Rough figures, taken from calculations and perturbed at random.

Going by approximate r²SCAN+rVV10 with HSE06 band edges, the valence band offset ΔE_v (positive if lower in CdPSe3) for a bilayer with CdPSe3 on top of WSe2 (remark: this method failed a lab check: barrier for holes) should be 0.6 eV.
For P substituting for Ge or Si at the Si0.5Ge0.5/Si(110) heterointerface (1.19×10¹⁴ per cm²) (remark: the alloy is an ordered stand-in), the energy to move the dopant from the silicon interior to the Si0.5Ge0.5 interior at the approximate r²SCAN level of theory is 0.12 eV.
Estimated dopant segregation energy referenced to the bulk for S for Si in the film (site 3, with 5 Ti and 2 Si as neighbours) at a contact of amorphous Ti0.50Si0.50 on Si, sample 3 (approximate r²SCAN (VASP, relaxed)): about -2.89 eV.
In the case of Al migration by the vacancy mechanism in Ti (P63/mmc, hcp, on Ti's site, paired with a vacancy of Ti), the energy of the highest saddle point for an impurity jump from approximate r²SCAN is 0.92 eV.
